Actually the ML-estimated static permittivity of Gd2H8S3O16 is 6.0. Actually the ML-estimated static permittivity of Sr2Mg0.87Zn0.13WO6 is 20.8.